ML estimates for possibly hypothetical materials.

With an ML model of the study of a defect (r2SCAN, against HSE06's band edges), we obtain for a N-on-O substitution in trigonal BiLaWO6 (P3) (remark: further charges may be stable) a defect's formation energy in mid-gap, under the growth that favours it of 2.34 eV. Calculations on a Se vacancy in monoclinic BiSe2 (C2/m) (growth conditions giving the lowest defect formation energy) with ML-r2SCAN+rVV10 with HSE06 band edges (remark: further charges may be stable) yield a formation energy with Fermi level in mid gap of 0.67 eV.